Estimates from a network trained on simulations for possibly hypothetical materials (not first-principles results).

Calculations on Ga2SiS5(1 0 0) in No. 4 (from the bulk band edges) with ML-r2SCAN yield an E_vac − E_VBM of 6.5 eV.